Wherever a method is named below, the value is a machine-learned estimate of what it would give, not a calculation or measurement. Some random noise has been added.

When a pair of adjacent defects in zinc-blende GaP comprising one vanadium atom in an interstitial position and the Pd_i defect (remark: all defects neutral) is treated with surrogate HSE06, the binding energy is 1.2 eV.
Surrogate HSE06 puts the binding energy for interstitial Mn adjacent to one Fe atom in an interstitial position in GaAs (F-43m) (remark: all defects neutral) at about 2.0 eV.
Surrogate HSE06 | one C atom in place of a host Se atom in the first coordination shell of a single Cl atom replacing Se in bulk 2H-WSe2 | neutral-pair binding energy | 1.5 eV
Density functional theory with surrogate HSE06 puts the defect binding energy (pair and separate parts all uncharged, positive means bound) for the Fe_i defect adjacent to As occupying one O site in rutile SnO2 at 1.7 eV.
The surrogate HSE06 data give the binding energy (cost of moving the two defects far apart, all species neutral) for the O vacancy and W occupying one La site on neighbouring sites in La2O3 as about 0.02 eV.
The value we adopt for the surrogate HSE06 defect binding energy (pair and separate parts all uncharged, positive means bound) of a single Nb atom replacing Ti and interstitial Ag on neighbouring sites in TiO2 (I41/amd) is 0.21 eV.
For a single Si atom replacing O with substitutional Si on the La site as its nearest neighbour in hexagonal La2O3, the binding energy (separated minus paired, all defects neutral) expected from surrogate HSE06 is 4.0 eV.
Result for a pair of adjacent defects in TiO2 (I41/amd) comprising the Ti vacancy and Ni at a site normally held by Ti (remark: all defects neutral), surrogate HSE06 level, pairwise binding energy: 0.0 eV.
The surrogate HSE06 functional places the pair binding strength (energy by which the neutral pair lies below its separate neutral constituents) for the first-neighbour pair formed by W occupying one Ga site and an interstitial Au atom in zinc-blende GaSb at 0.6 eV.
The pair binding energy (neutral charge states, negative if unbound) for interstitial Cu in the first coordination shell of one Cu atom in place of a host Al atom in α-Al2O3, according to surrogate HSE06, is 5.8 eV.
In the surrogate HSE06 description of WS2 (P63/mmc) with N on the S sublattice sitting right next to substitutional Br on the S site, the complex binding energy (sum of the two neutral formation energies minus that of the neutral pair) is 1.54 eV.
In the surrogate HSE06 description of the nearest-neighbour pair of the Y-on-Ge substitution and the Cl_i defect in quartz-type GeO2, the pair dissociation energy (energy needed to split the neutral pair into isolated neutral defects) is 2.5 eV.
For the binding energy of the S-on-N substitution as a nearest neighbour of Au substituting for B in BN (F-43m) (remark: all defects neutral), surrogate HSE06 yields 3.44 eV.
Note that the surrogate HSE06 binding energy (separated minus paired, all defects neutral) for the 1NN complex of Co occupying one Te site with one C atom adsorbed on the sheet in monolayer MoTe2 is about 2.0 eV.
Property: binding energy (energy released when two neutral defects form a neutral pair); system: F on the S sublattice and an extra Na atom between lattice sites in adjacent positions in the MoS2 (P63/mmc) lattice; surrogate HSE06 value: 1.08 eV.
System: substitutional Y on the Zn site in the first coordination shell of F on the Se sublattice in zinc-blende ZnSe (remark: all defects neutral); functional: surrogate HSE06; pairwise binding energy: 0.79 eV.
Surrogate HSE06 | zinc-blende GaSb with Te on the Sb sublattice sitting right next to a single Hf interstitial | complex binding energy (sum of the two neutral formation energies minus that of the neutral pair) | 0.48 eV
With surrogate HSE06, the neutral binding energy (referenced to the two isolated neutral defects, positive if pairing is favoured) for a defect pair in cuprite Cu2O with Bi substituting for O next to one Li atom in place of a host Cu atom is about -0.3 eV.
